| Compound | Functional | Remark | Effective workfunction Φ$_{eff}$ [eV] |
|---|---|---|---|
| AgPb on amorphous SiO2 | ML-r2SCAN meta-GGA | a learned potential made the glass; this method failed a lab check | 3.90 |
| Cr$_{3}$Pb deposited on amorphous HfO$_{2}$ | ML-r2SCAN meta-GGA | a learned potential made the glass; this method failed a lab check | 4.13 |
| FeNb deposited on amorphous Al$_{2}$O$_{3}$ | ML-r2SCAN meta-GGA | a learned potential made the glass; this method failed a lab check | 3.85 |
| Zr$_{3}$Tl deposited on amorphous ZrO$_{2}$ | ML-r2SCAN meta-GGA | a learned potential made the glass; this method failed a lab check | 3.71 |
| Ta$_{3}$Ru deposited on amorphous Al$_{2}$O$_{3}$, with 2 O/nm² at the interface | ML-r2SCAN meta-GGA | a learned potential made the glass; this method failed a lab check | 4.03 |
| Mg$_{3}$Zr deposited on amorphous Al$_{2}$O$_{3}$ | ML-r2SCAN meta-GGA | a learned potential made the glass; this method failed a lab check | 3.39 |
| crystalline Hf$_{3}$NbC$_{4}$ deposited on amorphous HfO$_{2}$ | ML-r2SCAN meta-GGA | a learned potential made the glass; this method failed a lab check | 4.18 |
| crystalline AlNbC2 on amorphous HfSiO4 | ML-r2SCAN meta-GGA | a learned potential made the glass; this method failed a lab check | 3.93 |
| crystalline TaC deposited on amorphous Al$_{2}$O$_{3}$ | ML-r2SCAN meta-GGA | a learned potential made the glass; this method failed a lab check | 3.80 |
| Ni$_{3}$Pt deposited on amorphous ZrO$_{2}$ | ML-r2SCAN meta-GGA | a learned potential made the glass; this method failed a lab check | 4.55 |
| Rh$_{3}$Zn deposited on amorphous HfSiO$_{4}$ | ML-r2SCAN meta-GGA | a learned potential made the glass; this method failed a lab check | 4.70 |
| crystalline TiW deposited on amorphous ZrO$_{2}$ | ML-r2SCAN meta-GGA | a learned potential made the glass; this method failed a lab check | 3.72 |
| crystalline RuW deposited on amorphous ZrO$_{2}$ | ML-r2SCAN meta-GGA | a learned potential made the glass; this method failed a lab check | 4.14 |
| Ta3V on amorphous ZrO2 | ML-r2SCAN meta-GGA | a learned potential made the glass; this method failed a lab check | 3.92 |
| crystalline Zr$_{3}$MoN$_{4}$ deposited on amorphous Al$_{2}$O$_{3}$, with 7 O/nm² at the interface | ML-r2SCAN meta-GGA | a learned potential made the glass; this method failed a lab check | 5.13 |
| Pt$_{3}$Ni deposited on amorphous SiO$_{2}$ | ML-r2SCAN meta-GGA | a learned potential made the glass; this method failed a lab check | 5.01 |
| Mo$_{3}$Cr deposited on amorphous ZrO$_{2}$ | ML-r2SCAN meta-GGA | a learned potential made the glass; this method failed a lab check | 4.00 |
| Sr$_{3}$Ni deposited on amorphous Al$_{2}$O$_{3}$ | ML-r2SCAN meta-GGA | a learned potential made the glass; this method failed a lab check | 3.24 |
| BeTa deposited on amorphous HfSiO$_{4}$ | ML-r2SCAN meta-GGA | a learned potential made the glass; this method failed a lab check | 4.05 |
| largely disordered Ba$_{3}$V deposited on amorphous SiO$_{2}$ | ML-r2SCAN meta-GGA | a learned potential made the glass; this method failed a lab check | 2.79 |
| crystalline Mo$_{3}$WC$_{4}$ deposited on amorphous ZrO$_{2}$, with 4.5 O/nm² at the interface | ML-r2SCAN meta-GGA | a learned potential made the glass; this method failed a lab check | 4.27 |
| crystalline W$_{3}$Zr deposited on amorphous HfO$_{2}$, with 7 O/nm² at the interface | ML-r2SCAN meta-GGA | a learned potential made the glass; this method failed a lab check | 3.90 |
| TiZr on amorphous ZrO2 with 7 O/nm² between them | ML-r2SCAN meta-GGA | a learned potential made the glass; this method failed a lab check | 3.61 |
| BaSc deposited on amorphous HfO$_{2}$ | ML-r2SCAN meta-GGA | a learned potential made the glass; this method failed a lab check | 3.24 |
| NiSc deposited on amorphous ZrO$_{2}$, with 7 O/nm² at the interface | ML-r2SCAN meta-GGA | a learned potential made the glass; this method failed a lab check | 3.59 |
| largely disordered Zr$_{3}$Rh deposited on amorphous ZrO$_{2}$ | ML-r2SCAN meta-GGA | a learned potential made the glass; this method failed a lab check | 3.61 |
| AlNb deposited on amorphous HfO$_{2}$ | ML-r2SCAN meta-GGA | a learned potential made the glass; this method failed a lab check | 3.59 |
| crystalline Hf$_{3}$MoN$_{4}$ deposited on amorphous ZrO$_{2}$ | ML-r2SCAN meta-GGA | a learned potential made the glass; this method failed a lab check | 3.52 |
| largely disordered Cr$_{3}$Ti deposited on amorphous ZrO$_{2}$, with 4.5 O/nm² at the interface | ML-r2SCAN meta-GGA | a learned potential made the glass; this method failed a lab check | 3.81 |
| V$_{3}$Sc deposited on amorphous Al$_{2}$O$_{3}$, with 7 O/nm² at the interface | ML-r2SCAN meta-GGA | a learned potential made the glass; this method failed a lab check | 3.38 |
| crystalline Sc deposited on amorphous ZrO$_{2}$ | ML-r2SCAN meta-GGA | a learned potential made the glass; this method failed a lab check | 3.49 |
| LaSi$_{3}$ deposited on amorphous Al$_{2}$O$_{3}$ | ML-r2SCAN meta-GGA | a learned potential made the glass; this method failed a lab check | 3.55 |